| Formula | Symmetry | Functional | Result |
|---|---|---|---|
| Ca3Al2Si3 | Cmcm | ML-r2SCAN | imaginary part of the interband dielectric function at 2 eV 13.9 |
| Sr2YBiSe5 (strontium yttrium bismuth selenide) | #5 | ML-r2SCAN | S-wave velocity V_S 2.12 km s⁻¹ |